Estimated by a model fitted to DFT

Compound & Space group & Case & Functional & Result \\
\hline
ZnO & P63mc & interstitial Ru atoms, q = +4, wurtzite & surrogate r2SCAN & migration barrier 1.57 eV \\
SiC & F-43m & N_Si–V_Si complex with charge -2, 3C & ML-predicted r2SCAN & migration enthalpy 5.16 eV \\
SrTiO3 & - & As(i) carrying total charge +1, tetragonal & surrogate r2SCAN & migration barrier 1.17 eV \\
CaF2 & - & As_F with a neighbouring V_F in the -1 charge state, fluorite-type & estimated r2SCAN & energy barrier for diffusion (excluding formation) 2.04 eV \\
SnO & P4/nmm & Sb_int, q = +5, tetragonal & surrogate HSE06 & migration enthalpy 1.59 eV \\
Ge & Fd-3m & P_i in charge state +3, diamond-cubic & ML-HSE06 & migration barrier 1.17 eV \\
fluorite-type NiSi2 & - & Te on Si moving with a neighbouring V_Si & ML-estimated r2SCAN & energy barrier for diffusion (excluding formation) 1.85 eV \\
θ-Al2O3 & - & K(Al) diffusing via V(Al) [-5] & estimated HSE06 & long-range migration barrier 2.85 eV \\